Estimates for ideal, clean interfaces

estimated r²SCAN+rVV10 gives TiN(001) on NiGe(011) (MnP structure) (remark: this method has passed no lab check, and failed one on pairs that react) an ideal work of separation of 1.5 J/m2.